Approximate values from a learned model for real and hypothetical materials (not first-principles results)

Q: What does ML-hybrid DFT (HSE06) give for the point defect Znᵢ in Ba4 Lu2 O16 Zn9 (#20) (remark: further charges may be stable)?
A: The transition level ε(0/1+) measured from the VBM is 3.2 eV.

Q: What does ML-hybrid DFT (HSE06) give for Mg on Ag's site in AgAl3O8 (P21/c) (remark: further charges may be stable)?
A: The transition level ε(0/1+) measured from the VBM is 0.3 eV.

Task: estimate the ML-hybrid DFT (HSE06) result for W on Ta's site in TaNbO5 (P-1) (remark: further charges may be stable).
Answer: transition level ε(0/1+) measured from the VBM 3.5 eV

Q: What does ML-DD-RSH-CAM give for the point defect V_As in Al4 As2 Ba1 O12 (#38) (remark: further charges may be stable)?
A: The transition level ε(0/1+) measured from the VBM is 2.6 eV.

Task: estimate the ML-hybrid DFT (HSE06) result for the point defect Oᵢ in langbeinite-type K₂Ca₂(SO₄)₃ (#198) (remark: further charges may be stable).
Answer: transition level ε(0/1+) measured from the VBM 1.7 eV

Task: estimate the ML-DD-RSH-CAM result for Si on Ga's site in HgGa4As4Se (R3m) (remark: further charges may be stable).
Answer: transition level ε(0/1+) measured from the VBM 1.1 eV

Task: estimate the ML-DD-RSH-CAM result for the point defect La_Rb in Pd3 Rb2 Se4 (#70) (remark: further charges may be stable).
Answer: transition level ε(0/1+) measured from the VBM 1.7 eV

Q: What does ML-hybrid DFT (HSE06) give for the point defect Re_W in ordered W₀.₅Mo₀.₅S₂ (#38) (remark: further charges may be stable)?
A: The transition level ε(0/1+) measured from the VBM is 1.2 eV.

Task: estimate the ML-DD-RSH-CAM result for the point defect N_Se in Cu2 K1 Nb1 Se4 (#40) (remark: further charges may be stable).
Answer: transition level ε(0/1+) measured from the VBM 0.7 eV

Q: What does ML-r²SCAN with HSE06 band edges give for the point defect W_V in Mg1 O9 Sr3 V2 (#194) (remark: further charges may be stable)?
A: The transition level ε(0/1+) measured from the VBM is 3.0 eV.

Q: What does ML-DD-RSH-CAM give for the point defect Al_P in Al2 Mg3 P4 (#15) (remark: further charges may be stable)?
A: The transition level ε(0/1+) measured from the VBM is 0.9 eV.

Q: What does ML-r²SCAN with HSE06 band edges give for O vacancy in GaGeO4(CO2) (Pbam) (remark: further charges may be stable)?
A: The transition level ε(0/1+) measured from the VBM is 1.7 eV.